Surrogate-model predictions

Formula; Functional; Remark; Ideal work of separation [J/m2]
D03-ordered Fe₃Al (100)/B3 AlSb (110) stack; ML-predicted r2SCAN+rVV10; this method failed a lab check: work of separation; 2.04
P63/mmc PdTe(10-10) on Pnma ScAlO3(100); ML-predicted r2SCAN+rVV10; this method failed a lab check: work of separation; 0.46
orthorhombic BaAg₂ (112)/rhombohedral CaCN₂ (011̄2) stack; ML-predicted r2SCAN+rVV10; this method failed a lab check: work of separation; 0.68
monoclinic Ta₂Te₃ (201̄)/hexagonal YSi₂ (101̄1) stack; ML-predicted r2SCAN+rVV10; -; 0.53